Estimates for ideal, clean interfaces

Crystal & Functional & Remark & Work of separation [J/m²] \\
\hline
cubic FeCo(110)/hexagonal MoSe$_{2}$(0001) interface & ML-estimated r²SCAN+rVV10 & this method failed a lab check: work of separation & 1.31 \\
monoclinic Al$_{2}$O$_{3}$(100)/rock-salt KH(110) interface & ML-estimated r²SCAN+rVV10 & - & 0.86 \\
tetragonal TiAl$_{3}$(101)/rhombohedral PdCoO$_{2}$(0001) interface & ML-estimated r²SCAN+rVV10 & - & 5.26 \\
rutile IrO$_{2}$(100)/tetragonal SnF$_{4}$(001) interface & ML-estimated r²SCAN+rVV10 & this method failed a lab check: work of separation & 0.87 \\
orthorhombic Y$_{4}$C$_{5}$(010)/hexagonal Li$_{3}$As(0001) interface & ML-estimated r²SCAN+rVV10 & this method failed a lab check: work of separation & 1.6 \\
tetragonal Nb$_{3}$B$_{2}$(110)/γ′-Cu$_{3}$Al(100) interface & ML-estimated r²SCAN+rVV10 & - & 3.74 \\
MAX-phase Zr$_{2}$InN(0001)/rhombohedral Ni$_{3}$S$_{2}$(10$\bar{1}$1) interface & ML-estimated r²SCAN+rVV10 & - & 3.87 \\
hexagonal WC(10$\bar{1}$0)/cubic HfPdSn(110) interface & ML-estimated r²SCAN+rVV10 & this method failed a lab check: work of separation & 3.47 \\
orthorhombic Pd$_{3}$Te$_{2}$(110)/TaN(10$\bar{1}$0) (P$\bar{6}$2m) interface & ML-estimated r²SCAN+rVV10 & - & 2.96 \\
Pnma CsPbBr3(010) on Pnnm In4Se3(100) & ML-estimated r²SCAN+rVV10 & - & 0.49 \\
bcc Mo(110)/orthorhombic LaAsTe(100) interface & ML-estimated r²SCAN+rVV10 & this method failed a lab check: work of separation & 2.07 \\
Fd-3m HfMo2(110) on P63/mmc Ti(10-11) & ML-estimated r²SCAN+rVV10 & - & 4.82 \\
Pm-3m AuZn(110) on P4/mmm TaRu(110) & ML-estimated r²SCAN+rVV10 & - & 3.77 \\
Pmmn TaNi3(001) on Cmc21 Si2N2O(100) & ML-estimated r²SCAN+rVV10 & this method failed a lab check: work of separation & 2.85 \\
CuAu(101) on BaWO4(001) (scheelite structure) & ML-estimated r²SCAN+rVV10 & this method failed a lab check: a work of adhesion's change between two substrates & 0.61 \\
trigonal MgO$_{2}$H$_{2}$(0001)/trigonal MgAl$_{2}$C$_{2}$(10$\bar{1}$1) interface & ML-estimated r²SCAN+rVV10 & - & 0.77 \\
B2 ErMg(110)/monoclinic SrAl$_{4}$O$_{7}$(001) interface & ML-estimated r²SCAN+rVV10 & this method failed a lab check: work of separation & 2.03 \\
Fm-3m InTe(110) on I-42d CuGaS2(110) & ML-estimated r²SCAN+rVV10 & this method failed a lab check: work of separation & 0.58 \\
tetragonal LaOF(101)/α-GaGeTe(0001) interface & ML-estimated r²SCAN+rVV10 & - & 0.38 \\
cubic ZnAl$_{2}$O$_{4}$(100)/monoclinic Ba$_{2}$ZnO$_{3}$(001) interface & ML-estimated r²SCAN+rVV10 & - & 2.41 \\
Fm-3m Ni(110) on I4/mmm Ba2ZnN2(001) & ML-estimated r²SCAN+rVV10 & this method failed a lab check: work of separation & 1.04 \\
Pnnm CrB4(100) on Fm-3m MnO(100) & ML-estimated r²SCAN+rVV10 & this method failed a lab check: work of separation & 2.28 \\
Pm-3m NdCd(100) on F-43m GaAs(100) & ML-estimated r²SCAN+rVV10 & this method failed a lab check: work of separation & 3.04 \\
tetragonal Mo$_{3}$B$_{2}$(110)/TiO$_{2}$(100) (P4$_{2}$/mnm) interface & ML-estimated r²SCAN+rVV10 & this method failed a lab check: work of separation & 2.28 \\
fcc Rh(110)/cubic Nb$_{3}$Sn(111) interface & ML-estimated r²SCAN+rVV10 & - & 5.65 \\
FeB-type ZrGe(001)/trigonal Pr$_{2}$O$_{2}$Se(0001) interface & ML-estimated r²SCAN+rVV10 & this method failed a lab check: work of separation & 1.57 \\
tetragonal V$_{5}$Si$_{3}$(100)/cubic HoTe(100) interface & ML-estimated r²SCAN+rVV10 & - & 2.16 \\
L12 CuAu$_{3}$(100)/orthorhombic IrGe(011) interface & ML-estimated r²SCAN+rVV10 & - & 2.57 \\
C15 ZrW$_{2}$(110)/fcc Pt(111) interface & ML-estimated r²SCAN+rVV10 & - & 6.19 \\
rhombohedral Sb(01$\bar{1}$5)/CrB-type TaB(001) interface & ML-estimated r²SCAN+rVV10 & - & 2.23 \\
P63/mmc NiAs(10-11) on Cmcm HfTe5(021) & ML-estimated r²SCAN+rVV10 & - & 0.96 \\
cubic YMg(100)/cubic MgAg(110) interface & ML-estimated r²SCAN+rVV10 & - & 1.93 \\